Estimated by a model fitted to DFT

Ru(0001)/PbSe(100) interface; ML-estimated r2SCAN+rVV10 (remark: this method failed a lab check: work of separation); work of separation 1.96 J m-2